Neural-network predictions for real and hypothetical materials (not calculations)

With ML-r2SCAN, we obtain for In2PtAl3 intermetallic (P-1) a sunlight absorbed by an opaque piece of 28 %.
Calculations on ScPd3Ni intermetallic (C2/m) with ML-r2SCAN yield a sunlight absorbed by an opaque piece of 40 %.
Calculations on La2AuPt3In2 intermetallic (P3m1) with ML-r2SCAN yield a sunlight absorbed by an opaque piece of 40 %.
With ML-r2SCAN, we obtain for Y4Cu3Ga16 intermetallic (P4/mmm) a sunlight absorbed by an opaque piece of 31 %.
Calculations on La2PtRh3Sb4 (lanthanum platinum rhodium antimonide) (R-3) with ML-r2SCAN yield a sunlight absorbed by an opaque piece of 48 %.
Calculations on Ba4SrAu intermetallic (Fmmm) with ML-r2SCAN yield a sunlight absorbed by an opaque piece of 41 %.
Calculations on TbPt2Al intermetallic (P6_3/mmc) with ML-r2SCAN yield a sunlight absorbed by an opaque piece of 39 %.
Calculations on ScAlRh2Ga2 intermetallic (P-3m1) with ML-r2SCAN yield a sunlight absorbed by an opaque piece of 40 %.
With ML-r2SCAN, we obtain for Mg2In8Ga intermetallic (Fm-3m) a sunlight absorbed by an opaque piece of 10 %.
With ML-r2SCAN, we obtain for TaMnCo6 (Fm-3m) a sunlight absorbed by an opaque piece of 38 %.
Calculations on RuV2 intermetallic (P2_1/c) with ML-r2SCAN yield a sunlight absorbed by an opaque piece of 36 %.
With ML-r2SCAN+rVV10, we obtain for Ba2AuBi3 intermetallic (Pmm2) a sunlight absorbed by an opaque piece of 54 %.
With ML-r2SCAN, we obtain for Cu10Ag3Au3 intermetallic (P-62m) a sunlight absorbed by an opaque piece of 22 %.
Calculations on BaLa4Si18Ir7Pd5 (Im-3m) with ML-r2SCAN yield a sunlight absorbed by an opaque piece of 52 %.
With ML-r2SCAN, we obtain for Ir5V6Sn (Immm) a sunlight absorbed by an opaque piece of 39 %.
Calculations on Y3Al2Zn9Ga6NiAu6 (Cm) with ML-r2SCAN yield a sunlight absorbed by an opaque piece of 35 %.
Calculations on MgFeCuZn (F-43m) with ML-r2SCAN yield a sunlight absorbed by an opaque piece of 33 %.
With ML-r2SCAN, we obtain for MoAu2Rh intermetallic (P6_3/mmc) a sunlight absorbed by an opaque piece of 34 %.
With ML-r2SCAN, we obtain for ScVZn4 intermetallic (F-43m) a sunlight absorbed by an opaque piece of 45 %.
Calculations on Sr2LaIn2Sb4 (strontium lanthanum indium antimonide) (C2/m) with ML-r2SCAN+rVV10 yield a sunlight absorbed by an opaque piece of 59 %.
Calculations on Sr2LaPd2Sb4 (C2/m) with ML-r2SCAN+rVV10 yield a sunlight absorbed by an opaque piece of 55 %.
With ML-r2SCAN+rVV10, we obtain for Y8CCu3Se3 (R-3m) a sunlight absorbed by an opaque piece of 55 %.
With ML-r2SCAN, we obtain for W2NiIr (Pmm2) a sunlight absorbed by an opaque piece of 40 %.
Calculations on La2WSi3 (lanthanum tungsten silicide) (Fmmm) with ML-r2SCAN yield a sunlight absorbed by an opaque piece of 49 %.
With ML-r2SCAN, we obtain for HfCu4Zn8 intermetallic (I4/mmm) a sunlight absorbed by an opaque piece of 31 %.
With ML-r2SCAN, we obtain for ScCoHf (Imma) a sunlight absorbed by an opaque piece of 43 %.
Calculations on SrMn2CoN4 (Cmmm) with ML-r2SCAN yield a sunlight absorbed by an opaque piece of 56 %.
Calculations on ZnV2OTe2 (I-4m2) with ML-r2SCAN+rVV10 yield a sunlight absorbed by an opaque piece of 66 %.
Calculations on WRh2Pd intermetallic (Pmmn) with ML-r2SCAN yield a sunlight absorbed by an opaque piece of 37 %.
With ML-r2SCAN, we obtain for La5Sc8Ag5Ir6 intermetallic (P4/mmm) a sunlight absorbed by an opaque piece of 43 %.
Calculations on Sr2Ir3CuSn4 (P-4m2) with ML-r2SCAN yield a sunlight absorbed by an opaque piece of 37 %.
Calculations on YCu2Zn2 intermetallic (P2_1/m) with ML-r2SCAN yield a sunlight absorbed by an opaque piece of 30 %.